{"compound": "Sb₂₆H₃₆Al₂Cl₆N₂", "space_group": "P-1", "method": "ML-r2SCAN+rVV10", "valence-band hole effective mass [mₑ]": 1.5}
{"compound": "NaH₂SI", "space_group": "Pmma", "method": "ML-r2SCAN+rVV10", "valence-band hole effective mass [mₑ]": 1.5}
{"compound": "NaLiH₄N₂", "space_group": "P1", "method": "ML-r2SCAN+rVV10", "valence-band hole effective mass [mₑ]": 5}
{"compound": "SiNi₃H₂₈NO₁₂", "space_group": "P-1", "method": "ML-r2SCAN+rVV10", "valence-band hole effective mass [mₑ]": 23}
{"compound": "Y7Cu16CoO32", "space_group": "C2", "method": "ML-r2SCAN", "valence-band hole effective mass [mₑ]": 9}
{"compound": "Ca₂SnSiAs₄", "space_group": "I-4", "method": "ML-r2SCAN+rVV10", "valence-band hole effective mass [mₑ]": 0.5}
{"compound": "C₄H₁₄Br₂N₂O", "space_group": "C2/c", "method": "ML-r2SCAN+rVV10", "valence-band hole effective mass [mₑ]": 7}
{"compound": "C₂₀H₁₄F₄N₄O₂", "space_group": "P-1", "method": "ML-r2SCAN+rVV10", "valence-band hole effective mass [mₑ]": 8}
{"compound": "Mn₅Bi(PO₄)₆", "space_group": "P1", "method": "ML-r2SCAN+U", "valence-band hole effective mass [mₑ]": 6}
{"compound": "B₄As₂O₉", "space_group": "P3m1", "method": "ML-r2SCAN", "valence-band hole effective mass [mₑ]": 3}
{"compound": "Fr₂KGdF₆", "space_group": "Fm-3m", "method": "ML-r2SCAN+rVV10", "valence-band hole effective mass [mₑ]": 12}
{"compound": "Zn₂Ti₃O₈", "space_group": "P31m", "method": "ML-r2SCAN+U", "valence-band hole effective mass [mₑ]": 3}
{"compound": "B₁₀H₈CdN₆Se₂", "space_group": "P2₁/c", "method": "ML-r2SCAN+rVV10", "valence-band hole effective mass [mₑ]": 1.8}
{"compound": "LaCo(PO₄)₂", "space_group": "P-3m1", "method": "ML-r2SCAN", "valence-band hole effective mass [mₑ]": 3}
{"compound": "La₂GaHg₃ClO₈", "space_group": "P2₁3", "method": "ML-r2SCAN", "valence-band hole effective mass [mₑ]": 9}
{"compound": "HfTi7Si8O28", "space_group": "C2", "method": "ML-r2SCAN+U", "valence-band hole effective mass [mₑ]": 26}